Learned estimates of DFT results for possibly hypothetical materials:

Compound; Symmetry; Theory; Imaginary part of the relative permittivity at 633 nm
ScSi4TcMo10; Pm, #6; ML-r2SCAN; 31
Nb2MnY; P4/mmm; ML-r2SCAN; 25
Ca2CuGe; Fm-3m, #225; ML-r2SCAN; 17
Pt2IrGa; I4/mmm, #139; ML-r2SCAN; 32
In2AsO; R-3m, #166; ML-r²SCAN+rVV10; 10
NdTi5Cd6Co3; P4/mmm, #123; ML-r2SCAN; 24
Mg4Ga3Sn3Pt6; P3; ML-r2SCAN; 20
Sc2SiSe; R-3m, #166; ML-r2SCAN; 14
Ca2Zn5Au9; I4/mmm; ML-r2SCAN; 15
MgV5Ru6; Immm, #71; ML-r2SCAN; 44
Sc3AlZn2Te4Ir2; P6_3/mmc, #194; ML-r2SCAN; 10
Be2SnSbN; P4/mmm; ML-r2SCAN; 22
Y4SnTe3; Cmmm, #65; ML-r²SCAN+rVV10; 9
MgYCa2; Amm2, #38; ML-r2SCAN; 8
Sc6Ni2ON; Cmcm, #63; ML-r2SCAN; 13
CaCu4Al8; P42/mmc; ML-r2SCAN; 37
ZrSn4GeIrPd2; Pnma, #62; ML-r2SCAN; 24
Ca2Hf3Cu3PtRh; Fm-3m; ML-r2SCAN; 12
MgCuPdGa; F-43m, #216; ML-r2SCAN; 1
Sc2Pd4AlSi3; P-4m2; ML-r2SCAN; 13
Mg5AuRu2; I4/mcm, #140; ML-r2SCAN; 19
Ca3Cu2C7; R-3m, #166; ML-r2SCAN; 5
LaAgLi2; Pnma, #62; ML-r2SCAN; 12
In4Au3Zn2; C2/m, #12; ML-r2SCAN; 21